Properties predicted by machine learning for possibly hypothetical materials:

compound & space group & theory & result \\
\hline
monoclinic K2SeO3 & C2/m & ML-HSE06 & high-frequency relative permittivity 2.45 \\
monoclinic Ca4DyO(BO3)3 & Cm & ML-HSE06 & high-frequency relative permittivity 2.87 \\
cubic Be27SeS26 & F-43m & ML-r2SCAN & electronic contribution to the dielectric constant from r2SCAN 4.88 \\
cubic AlCrF6 & Fm-3m & ML-HSE06 & high-frequency relative permittivity 2.13 \\
rhombohedral RbRh3(SO4)2(OH)6 & R-3m & ML-r2SCAN+U and HSE06 & high-frequency relative permittivity 3.35 \\
rhombohedral NaBa3AsO6 & R-3c & ML-r2SCAN & high-frequency relative permittivity 3.71 \\
monoclinic PbFe3O(PO4)3 & P21/m & ML-r2SCAN+U and HSE06 & high-frequency relative permittivity 3.71 \\
Rh2S2BrCl & Cm & ML-r2SCAN & electronic contribution to the dielectric constant from r2SCAN 9.2 \\
BaAlF5 & P212121 & ML-HSE06 & high-frequency relative permittivity 2.17 \\
orthorhombic cobalt pyrophosphate & Pnnm & ML-HSE06 & high-frequency relative permittivity 2.94 \\
tetragonal RbGd2NiSe4 & P-4 & ML-r2SCAN+rVV10 and PBEsol & high-frequency relative permittivity 9.1 \\
tetragonal Na3AmF8 & I4/mmm & ML-HSE06 & high-frequency relative permittivity 2.39 \\
rhombohedral Na3Ag3Mo2O6F6 & R-3 & ML-r2SCAN & electronic contribution to the dielectric constant from r2SCAN 3.57 \\
YPaN2Se & I4mm & ML-r2SCAN & electronic contribution to the dielectric constant from r2SCAN 8.7 \\
monoclinic AlSb3O6 & P21 & ML-HSE06 & high-frequency relative permittivity 3.93 \\
monoclinic Ca4SnSe4S & C2/m & ML-r2SCAN & electronic contribution to the dielectric constant from r2SCAN 6.37 \\
orthorhombic bismuth tantalate & Imm2 & ML-r2SCAN & electronic contribution to the dielectric constant from r2SCAN 5.47 \\
hexagonal Zn2Ru3O8 & P63mc & ML-r2SCAN & electronic contribution to the dielectric constant from r2SCAN 8.7 \\
monoclinic In4S3 & C2/m & ML-r2SCAN & electronic contribution to the dielectric constant from r2SCAN 10.5 \\
CaTa6O16 & P2 & ML-r2SCANh & high-frequency relative permittivity 4.63 \\
orthorhombic MoO(PO4) & P212121 & ML-HSE06 & high-frequency relative permittivity 3.72 \\
monoclinic zinc arsenate & P21/c & ML-r2SCAN & electronic contribution to the dielectric constant from r2SCAN 3.25 \\
monoclinic Mg2Ga2O5 & C2/m & ML-r2SCAN & electronic contribution to the dielectric constant from r2SCAN 3.33 \\
monoclinic SnSeS & P21/c & ML-HSE06 & high-frequency relative permittivity 5.63 \\
rhombohedral silver thiocyanate & R3m & ML-HSE06 & high-frequency relative permittivity 3.62 \\
cubic Ni6Te4ClF3 & I213 & ML-r2SCAN & electronic contribution to the dielectric constant from r2SCAN 9.9 \\
monoclinic NdBiO3 & Cm & ML-r2SCAN and HSE06 & high-frequency relative permittivity 4.13 \\
tetragonal ordered Mg0.75Hg0.25S & I-42m & ML-r2SCAN & electronic contribution to the dielectric constant from r2SCAN 4.57 \\
cubic La3Sc2Al3O12 & Ia-3d & ML-HSE06 & high-frequency relative permittivity 3.59 \\
trigonal Mg15Te4Se11 & P3m1 & ML-HSE06, on the structure from r2SCAN+rVV10 & ion-clamped dielectric constant from the HSE06 hybrid functional 4.56 \\
orthorhombic MgB2S4 & Imma & ML-r2SCAN and r2SCAN+rVV10 & high-frequency relative permittivity 5.30 \\
rhombohedral GaSiO & R-3m & ML-r2SCAN & electronic contribution to the dielectric constant from r2SCAN 6.91 \\